Values estimated by a neural network for materials that may not exist (not calculations)

| formula | space group | functional | result |
|---|---|---|---|
| Y3Sc4CuO11 | C2/m | ML-HSE06 | estimated band-gap energy (incl. SOC) 3.6 eV |
| Ni<sub>26</sub>Co<sub>3</sub>Mg<sub>5</sub>Ge<sub>14</sub> | R3m | ML-r2SCAN | lowest Drude plasma frequency 2.0 eV |